{"formula": "orthorhombic Zn2BeO3", "sg": "Imm2, No. 44", "case": "palladium-for-beryllium substitution", "xc": "ML-HSE06", "remark": "further charges may be stable", "(+1/0) donor level above the valence band [eV]": 1.36}
{"formula": "monoclinic Zn2V2O7 (zinc pyrovanadate)", "sg": "C2/c, No. 15", "case": "molybdenum-for-vanadium substitution", "xc": "ML-HSE06", "remark": "further charges may be stable", "(+1/0) donor level above the valence band [eV]": 3.06}
{"formula": "monoclinic Cd3Se2S", "sg": "Cc, No. 9", "case": "antisite selenium on the cadmium sublattice", "xc": "ML-r2SCAN with HSE06 band edges", "remark": "further charges may be stable", "(+1/0) donor level above the valence band [eV]": 0.57}
{"formula": "trigonal SiB2CS2", "sg": "P3m1, No. 156", "case": "antisite silicon on the boron sublattice", "xc": "ML-r2SCAN with HSE06 band edges", "remark": "further charges may be stable", "(+1/0) donor level above the valence band [eV]": 1.78}
{"formula": "rhombohedral Bi2Te2S", "sg": "R-3m, No. 166", "case": "bromine-for-sulfur substitution", "xc": "ML-DD-RSH-CAM", "remark": "further charges may be stable", "(+1/0) donor level above the valence band [eV]": 0.70}
{"formula": "tetragonal CuGaS2 (copper gallium disulfide)", "sg": "I-42d, No. 122", "case": "iridium-for-copper substitution", "xc": "ML-HSE06", "remark": "further charges may be stable", "(+1/0) donor level above the valence band [eV]": 0.77}
{"formula": "tetragonal AlAsS4", "sg": "P-42c, No. 112", "case": "fluorine-for-sulfur substitution", "xc": "ML-HSE06", "remark": "further charges may be stable", "(+1/0) donor level above the valence band [eV]": 0.77}
{"formula": "orthorhombic CaAl2S4 (calcium thioaluminate)", "sg": "Fddd, No. 70", "case": "silicon-for-aluminum substitution", "xc": "ML-HSE06", "remark": "further charges may be stable", "(+1/0) donor level above the valence band [eV]": 3.52}
{"formula": "tetragonal YVO4 (yttrium vanadate)", "sg": "I41/amd, No. 141", "case": "molybdenum-for-vanadium substitution", "xc": "ML-HSE06", "remark": "further charges may be stable", "(+1/0) donor level above the valence band [eV]": 3.74}
{"formula": "rhombohedral BaZr4(AsO4)6", "sg": "R-3, No. 148", "case": "antisite zirconium on the barium sublattice", "xc": "ML-r2SCAN with HSE06 band edges", "remark": "further charges may be stable", "(+1/0) donor level above the valence band [eV]": 3.90}
{"formula": "orthorhombic BaZn2(CO3)2F2", "sg": "Cmcm, No. 63", "case": "vacant fluorine site", "xc": "ML-HSE06", "remark": "further charges may be stable", "(+1/0) donor level above the valence band [eV]": 4.93}
{"formula": "tetragonal Cu2ZnSiSe4 (copper zinc silicon selenide)", "sg": "I-42m, No. 121", "case": "vacant silicon site", "xc": "ML-r2SCAN with HSE06 band edges", "remark": "further charges may be stable", "(+1/0) donor level above the valence band [eV]": 0.40}
{"formula": "tetragonal ordered Mg0.5Hg0.5SnAs2", "sg": "I-4, No. 82", "case": "hydrogen interstitial defect", "xc": "ML-HSE06", "remark": "further charges may be stable", "(+1/0) donor level above the valence band [eV]": 0.45}
{"formula": "hexagonal AgPO3NH3", "sg": "P63, No. 173", "case": "antisite nitrogen on the oxygen sublattice", "xc": "ML-HSE06", "remark": "further charges may be stable", "(+1/0) donor level above the valence band [eV]": 0.38}
{"formula": "cubic IrPS", "sg": "P213, No. 198", "case": "chlorine-for-sulfur substitution", "xc": "ML-r2SCAN with HSE06 band edges", "remark": "further charges may be stable", "(+1/0) donor level above the valence band [eV]": 2.28}
{"formula": "Ga3Al5N8", "sg": "I-43m", "case": "N vacancy", "xc": "ML-DD-RSH-CAM", "remark": "further charges may be stable", "(+1/0) donor level above the valence band [eV]": 4.32}
{"formula": "monoclinic Sr5Ga6O14", "sg": "P21/c, No. 14", "case": "cobalt-for-gallium substitution", "xc": "ML-HSE06", "remark": "further charges may be stable", "(+1/0) donor level above the valence band [eV]": 1.09}
{"formula": "hexagonal SiC (carborundum)", "sg": "P63mc, No. 186", "case": "phosphorus-for-carbon substitution", "xc": "ML-HSE06", "remark": "further charges may be stable", "(+1/0) donor level above the valence band [eV]": 2.92}
{"formula": "rhombohedral dysprosium oxide fluoride", "case": "hafnium-for-dysprosium substitution", "xc": "ML-HSE06", "remark": "further charges may be stable; 4f levels left out", "(+1/0) donor level above the valence band [eV]": 5.83}
{"formula": "cubic ordered Al0.75Ga0.25As", "sg": "P-43m, No. 215", "case": "boron-for-aluminum substitution", "xc": "ML-r2SCAN with HSE06 band edges", "remark": "further charges may be stable", "(+1/0) donor level above the valence band [eV]": 0.01}
{"formula": "orthorhombic MgSiN2 (magnesium silicon nitride)", "sg": "Pna21, No. 33", "case": "interstitial nitrogen", "xc": "ML-r2SCAN with HSE06 band edges", "remark": "further charges may be stable", "(+1/0) donor level above the valence band [eV]": 1.57}
{"formula": "monoclinic Ba3Sr2Ca15Ge7S34", "sg": "P2, No. 3", "case": "vacant sulfur site", "xc": "ML-r2SCAN with HSE06 band edges", "remark": "further charges may be stable", "(+1/0) donor level above the valence band [eV]": 1.14}
{"formula": "orthorhombic SrW2Se6", "sg": "Cmcm, No. 63", "case": "vacant strontium site", "xc": "ML-r2SCAN with HSE06 band edges", "remark": "further charges may be stable", "(+1/0) donor level above the valence band [eV]": 0.21}
{"formula": "rhombohedral TlPuS2", "sg": "R-3m, No. 166", "case": "interstitial plutonium", "xc": "ML-DD-RSH-CAM", "remark": "further charges may be stable", "(+1/0) donor level above the valence band [eV]": 2.00}
{"formula": "tetragonal CaCdHfS4", "sg": "P4122, No. 91", "case": "antisite sulfur on the calcium sublattice", "xc": "ML-HSE06", "remark": "further charges may be stable", "(+1/0) donor level above the valence band [eV]": 0.81}
{"formula": "orthorhombic PS", "sg": "Pbcn, No. 60", "case": "bromine-for-sulfur substitution", "xc": "ML-HSE06", "remark": "further charges may be stable", "(+1/0) donor level above the valence band [eV]": 1.15}
{"formula": "orthorhombic Ag2Zr(SeO3)2F2", "sg": "Cmce, No. 64", "case": "palladium-for-zirconium substitution", "xc": "ML-HSE06", "remark": "further charges may be stable", "(+1/0) donor level above the valence band [eV]": 0.01}
{"formula": "tetragonal Cd4BeTe5", "sg": "I-4, No. 82", "case": "antimony-for-tellurium substitution", "xc": "ML-r2SCAN+rVV10 with HSE06 band edges", "remark": "further charges may be stable", "(+1/0) donor level above the valence band [eV]": 0.10}
{"formula": "SrIn2O4", "sg": "Pnma", "case": "Cl on O's site", "xc": "ML-r2SCAN with HSE06 band edges", "remark": "further charges may be stable", "(+1/0) donor level above the valence band [eV]": 3.47}
{"formula": "KBH4", "sg": "P42/nmc", "case": "C on B's site", "xc": "ML-r2SCAN with HSE06 band edges", "remark": "further charges may be stable", "(+1/0) donor level above the valence band [eV]": 4.70}
{"formula": "monoclinic Mg3CuSiGe3P8", "sg": "C2/m, No. 12", "case": "chromium-for-magnesium substitution", "xc": "ML-HSE06", "remark": "further charges may be stable", "(+1/0) donor level above the valence band [eV]": 0.35}
{"formula": "trigonal EuAl35ON35", "sg": "P3m1, No. 156", "case": "vacant oxygen site", "xc": "ML-r2SCAN with HSE06 band edges", "remark": "further charges may be stable", "(+1/0) donor level above the valence band [eV]": 1.23}